Machine-learning estimates, not calculations

Within estimated r2SCAN+rVV10, a niobium monoboride (010) (Cmcm)/Ag2SiS3(001) (P2_1/c) junction (remark: this method failed a lab check: work of separation) is found to have an ideal work of separation (W_sep) of 2.11 J m-2.
Within estimated r2SCAN+rVV10, a niobium monoboride (001) (Cmcm)/sodium(100) (Im-3m) junction is found to have an ideal work of separation (W_sep) of 1.15 J m-2.
a silver(110) (Fm-3m)/calcium zirconate (100) (Pnma) junction was studied in estimated r2SCAN+rVV10 (remark: this method failed a lab check: work of separation), where its ideal work of separation (W_sep) equals 0.92 J m-2.
a tungsten disilicide (110) (I4/mmm)/CsAgO(110) (I4/m) junction was studied in estimated r2SCAN+rVV10 (remark: this method failed a lab check: work of separation), where its ideal work of separation (W_sep) equals 0.91 J m-2.
a platinum monogermanide (011) (Pnma)/Cu3Au(100) (Pm-3m) junction was studied in estimated r2SCAN+rVV10, where its ideal work of separation (W_sep) equals 2.49 J m-2.
a TmMg(100) (Pm-3m)/Sr2In2O5(100) (Ima2) junction was studied in estimated r2SCAN+rVV10 (remark: this method failed a lab check: work of separation), where its ideal work of separation (W_sep) equals 4.34 J m-2.
Within estimated r2SCAN+rVV10, a dicobalt silicide (100) (Pnma)/FeNi3(100) (Pm-3m) junction is found to have an ideal work of separation (W_sep) of 5.13 J m-2.
Within estimated r2SCAN+rVV10, aluminum(111) deposited on rutile-structured tin dioxide (100) (remark: this method failed a lab check: a work of adhesion's change between two substrates) is found to have a separation work of 3.29 J m-2.